Properties predicted by machine learning for known or invented materials:

When PrSn₂O₅ (space group Pbam) is calculated with ML-r2SCAN+U, the hole mass is 3.6 m_e. When the Va_Rh defect in dirhodium trioxide (space group Fdd2) is calculated with ML-HSE06 (remark: further charges may be stable), the transition level above valence band (0/-1) is 0.90 eV. When a dilute solid solution of gallium in wolfram (space group P6₃/mmc) is calculated with ML-r²SCAN, the heat of solution from its element is 0.77 eV. We ran ML-r2SCAN+rVV10 on the (132) surface of Pr3SnS2 (space group C2/c) and found that its work function is 3.12 eV. We ran ML-r²SCAN on amorphous Zn-P-Ga-Sn-O (cation ratio Zn:P:Ga:Sn = 59:18:17:6) (remark: a learned potential made the glass) and found that its static dielectric constant is 10.7. We ran ML-r2SCAN+rVV10 on amorphous In-Hf-O (cation ratio In:Hf = 56:44) (remark: a learned potential made the glass) and found that its formation energy is -2.69 eV/atom. When the a-SiO₂/a-HfO₂ heterostructure with a ternary oxide interlayer of 75 cation% Sm and 25 cation% Ti is calculated with ML-r²SCAN (remark: a learned potential made the glass; this method failed a lab check; the HfO2 is largely crystalline), the threshold shift is -0.363 V. When Na7Sc3S8 (space group Pm) is calculated with ML-r2SCAN+rVV10, the hole mass is 1.32 m_e. We ran ML-r²SCAN on BaNi2O3 (space group P41212) and found that its hole mass is 2.67 m_e. We ran ML-r2SCAN+U on Cu8Cr7O28(SO4) (space group I222) and found that its bulk modulus is 56 GPa. When amorphous cobalt-titanium-tungsten-boron (69 at.% Co, 5 at.% Ti, 5 at.% W and 21 at.% B) is calculated with ML-r²SCAN (remark: a learned potential made the glass), the density is 8.95 g/cm³. When AgZn₂AlS₄ (space group I-4) is calculated with ML-HSE06, the estimated band gap is 3.06 eV. When Zn on Sn's site in SnO2 (space group P42/mnm) is calculated with ML-r2SCAN with HSE06 band edges (remark: further charges may be stable), the transition level above valence band (0/-1) is 1.02 eV. When Na₂CuAsS₄ (space group Pc) is calculated with ML-r2SCAN+rVV10, the hole mass is 2.39 m_e. We ran ML-r²SCAN on a Ca₃Y₃ZnAg₃Hg₂O₁₂(101) slab (space group P1) and found that its surface energy is 0.77 J/m². We ran ML-r²SCAN on the interchange of one P atom and one Se atom in Hg₈P₂Se₇ (space group P222₁) (charge: 0) and found that its energy to exchange two nearby atoms is 0.74 eV. When Zn₄AsSeSI (space group R-3) is calculated with ML-r²SCAN, the mean electron mass is 0.172 electron masses. When cupric chromate (space group P-1) is calculated with ML-PBEsol+U, the electronic permittivity is 5.48. We ran ML-r2SCAN+rVV10 on MgIn₄P₄Te (space group P3m1) and found that its hole mass is 0.64 m_e. We ran ML-r2SCAN+rVV10 on HgBe₃Te₄ (space group I-42m) (temperature: 300) and found that its mean lattice thermal conductivity with one isotope of each element at 300 K by the Boltzmann equation in r2SCAN is 5.6 W/(m K). When a Na₂Tl₅Ag₃Ba₂Hg₂S₁₄(100) slab (space group C2/m) is calculated with ML-r²SCAN, the surface energy is 0.30 J/m². When a Zr₂Ti₁₀Mn₂Co(110) slab (space group Imm2) is calculated with an ML model of the study of adsorption in HSE06 (starting from r2SCAN+rVV10's structures), the adsorption energy of H by HSE06 is -1.23 eV. When a BiTa₇O₁₉(10-12) slab (space group P-6c2) is calculated with ML-r²SCAN, the surface energy is 1.20 J/m². We ran ML-HSE06 on BaNb₂Bi₃AsO₁₄ (space group Imma) and found that its estimated band gap is 1.88 eV. When β-Ga2O3/β-Al1.25Ga0.75O3 on β-Al1.5In0.5O3(001) is calculated with an ML model of a dielectric-dependent hybrid with spin–orbit coupling (remark: this method failed a lab check), the hole barrier from the first layer into the second is 0.18 eV. When orthorhombic PtSi(101)/cubic TbHg(110) is calculated with ML-r2SCAN+rVV10 (remark: this method failed a lab check), the work of separation is 2.90 J/m². We ran ML-r²SCAN on a neutral Al vacancy in Zr4Al8Fe2Cu4P2Pt (space group P2/m) (Al-rich) and found that its defect formation energy is 1.99 eV. We ran ML-r²SCAN on N in Co at 650 K and found that its free energy of segregation to grain boundaries is -0.62 eV. When the Li_Pb defect in Na₂UPbS₅ (space group P2₁) (in the growth that favours it most) is calculated with ML-r2SCAN+rVV10 with HSE06 band edges (remark: further charges may be stable), the formation energy with Fermi level in mid gap is 0.45 eV. We ran ML-r²SCAN on a dilute solid solution of nickel in elemental tin (space group Fd-3m) and found that its heat of solution from its element is 1.28 eV. We ran ML-r2SCAN+rVV10 with HSE06 band edges on a film of orthorhombic LaRh(010) on tetragonal PbTiO₃(100) (remark: this method failed a lab check) and found that its electron barrier is 0.28 eV. We ran ML-r²SCAN on Sr₈ScAl₄In₃S₂₀ (space group Cmc2₁) (at 300 K) and found that its isotopically pure lattice thermal conductivity is 1.04 W/(m K).